Output of a DFT surrogate for known or invented materials (not first-principles results)

Q: What does ML-DFT-r2SCAN give for ZnPdAl2 (space group P6/mmm)?
A: The C$_{13}$ is 68 GPa.

Q: What does ML-DFT-r2SCAN give for orthorhombic ordered TiGa$_{1.5}$Al$_{0.5}$ (space group Fmmm, #69)?
A: The C$_{13}$ is 62 GPa.

Task: estimate the ML-DFT-r2SCAN result for orthorhombic Ba$_{2}$Hf$_{2}$O$_{5}$ (space group Imma, #74).
Answer: C$_{13}$ 81 GPa

Q: What does ML-DFT-r2SCAN give for hexagonal Mg$_{13}$Sc$_{2}$SiGe$_{2}$Rh$_{15}$ (space group P-62m, #189)?
A: The C$_{13}$ is 90 GPa.

Q: What does ML-r²SCAN+U give for triclinic MnVTeF$_{6}$ (space group P-1, #2)?
A: The C$_{13}$ is 20 GPa.

Task: estimate the ML-DFT-r2SCAN result for CaCu3Ge2 (space group C2/m).
Answer: C$_{13}$ 59 GPa

Q: What does ML-DFT-r2SCAN give for monoclinic ZnCrO$_{4}$ (zinc chromate(VI)) (space group C2/m, #12)?
A: The C$_{13}$ is 66 GPa.

Q: What does ML-r²SCAN+rVV10 and r²SCAN give for hexagonal LiSnAs (space group P6$_{3}$mc, #186)?
A: The C$_{13}$ is 17 GPa.

Q: What does ML-DFT-r2SCAN give for monoclinic YPtZn$_{3}$ (space group P2$_{1}$/m, #11)?
A: The C$_{13}$ is 79 GPa.

Q: What does ML-DFT-r2SCAN give for BaY16Fe4Si6Ge4 (space group Pmmm)?
A: The C$_{13}$ is 39 GPa.

Q: What does ML-DFT-r2SCAN give for trigonal Ba$_{4}$LiV$_{6}$Zn$_{2}$N$_{2}$ (space group P-3m1, #164)?
A: The C$_{13}$ is 19 GPa.

Task: estimate the ML-r²SCAN+rVV10 and r²SCAN result for Cs7RbSe8 (space group P4/nmm).
Answer: C$_{13}$ 10 GPa

Task: estimate the ML-DFT-r2SCAN result for Y3Ru2Cu (space group P4/mmm).
Answer: C$_{13}$ 64 GPa

Task: estimate the ML-DFT-r2SCAN result for hexagonal Sr$_{5}$In$_{3}$Mn (space group P6$_{3}$/mcm, #193).
Answer: C$_{13}$ 17 GPa

Task: estimate the ML-DFT-r2SCAN result for tetragonal Co$_{6}$Bi (space group I4/mmm, #139).
Answer: C$_{13}$ 76 GPa

Task: estimate the ML-DFT-r2SCAN result for Sc3IrZn2 (space group P4/mmm).
Answer: C$_{13}$ 82 GPa

Q: What does ML-DFT-r2SCAN give for tetragonal La$_{6}$In$_{10}$Ga$_{11}$ (space group P4$_{2}$/m, #84)?
A: The C$_{13}$ is 39 GPa.

Task: estimate the ML-DFT-r2SCAN result for MnCu2GeSe4 (space group Ama2).
Answer: C$_{13}$ 42 GPa

Q: What does ML-DFT-r2SCAN give for tetragonal Si$_{3}$NiSb$_{2}$RuRh$_{2}$ (space group P4/mmm, #123)?
A: The C$_{13}$ is 116 GPa.

Q: What does ML-DFT-r2SCAN give for Ag2HfZr2 (space group C2)?
A: The C$_{13}$ is 79 GPa.

Task: estimate the ML-DFT-r2SCAN result for tetragonal Sr$_{5}$ZrN$_{4}$F$_{2}$ (space group P-4, #81).
Answer: C$_{13}$ 47 GPa

Task: estimate the ML-DFT-r2SCAN result for TmRuGe (space group Pnma).
Answer: C$_{13}$ 102 GPa

Task: estimate the ML-DFT-r2SCAN result for hexagonal Sc$_{3}$AgBa$_{3}$Si$_{2}$ (space group P-62m, #189).
Answer: C$_{13}$ 26 GPa

Q: What does ML-DFT-r2SCAN give for tetragonal Ca$_{9}$Y$_{3}$Mg$_{4}$ (space group I-4, #82)?
A: The C$_{13}$ is 14 GPa.